Estimates, from a fitted model

ML-estimated workfunction [electron-volts]:
Y2MnS4, 4.3
CdCuSeF, 5.3
CrPSe4 [C2/m], 4.9
NaPrCl4, 4.5
C7I0.4Br0.6NF4 [Pna21, orthorhombic], 5.3
ZrS1.6Te0.4, 5.2
Li2CdSi, 2.9
Er10Ga7, 3.4
SnTe2, 5.1
K3Al5Cu2O11, 3.9
TlBi0.37Sb0.63Se2, 4.9
CaCoO2, 3.4
BrPt3, 5.1
BiPtBr, 4.6
Ta2GeTe4, 4.5
V2Te4As [P21/c, monoclinic], 4.8
N2FeSi, 4.4
TaSi, 4.6
Nd0.9Ba0.1B6, 2.8
La0.76Sr0.24MnO3, 4.6
CoGe2, 4.8
CoCuSeF, 5.0
Na3MnGd6Te16Ag9, 4.5
CoB3 [P63/mmc, hexagonal], 5.3